RbBiGe3O8 (space group P-1) by ML-r2SCAN meta-GGA → wavenumber of the highest-lying longitudinal polar phonon 931 cm-1
ZnGaAlTe₄ (space group I4̄, No. 82) by ML-r²SCAN and r²SCAN+rVV10 → wavenumber of the highest-lying longitudinal polar phonon 324 cm-1
K6TeO6 (space group R-3) by ML-r²SCAN+U and HSE06 → wavenumber of the highest-lying longitudinal polar phonon 593 cm-1
Ga₉Sb₇Se₉ (space group P3m1, No. 156) by ML-r²SCAN+rVV10 and r²SCAN → wavenumber of the highest-lying longitudinal polar phonon 281 cm-1
Sb₂MnZrS₆ (space group P2₁/c, No. 14) by ML-r²SCAN and HSE06 → wavenumber of the highest-lying longitudinal polar phonon 357 cm-1
ZnGaF₅ (space group Immm, No. 71) by ML-r2SCAN meta-GGA → wavenumber of the highest-lying longitudinal polar phonon 682 cm-1
Be4Ti3O10 (space group I4/mmm) by ML-r2SCAN meta-GGA → wavenumber of the highest-lying longitudinal polar phonon 1055 cm-1
Ba₃CuTa₂O₉ (space group C2/m, No. 12) by ML-r²SCAN and HSE06 → wavenumber of the highest-lying longitudinal polar phonon 793 cm-1
CsAsF₄ (space group P2₁, No. 4) by ML-r2SCAN meta-GGA → wavenumber of the highest-lying longitudinal polar phonon 648 cm-1
BaCu(SeO₃)₂ (space group Pmn2₁, No. 31) by ML-r²SCAN and HSE06 → wavenumber of the highest-lying longitudinal polar phonon 856 cm-1
Ba₃Fe₃PaGe₂O₁₄ (space group P321, No. 150) by ML-r²SCAN+U and HSE06 → wavenumber of the highest-lying longitudinal polar phonon 827 cm-1
GeO (space group Pmn2₁, No. 31) by ML-r²SCAN and r²SCAN+rVV10 → wavenumber of the highest-lying longitudinal polar phonon 680 cm-1
Li3Nb7Sn2O23 (space group P-1) by ML-r2SCAN meta-GGA → wavenumber of the highest-lying longitudinal polar phonon 930 cm-1
Sr6TeS5 (space group C2/m) by ML-r²SCAN and r²SCAN+rVV10 → wavenumber of the highest-lying longitudinal polar phonon 275 cm-1
CaGa₂Te₂Se₂ (space group Cccm, No. 66) by ML-r²SCAN and r²SCAN+rVV10 → wavenumber of the highest-lying longitudinal polar phonon 270 cm-1
SrAs₂O₆ (space group Pmn2₁, No. 31) by ML-r2SCAN meta-GGA → wavenumber of the highest-lying longitudinal polar phonon 855 cm-1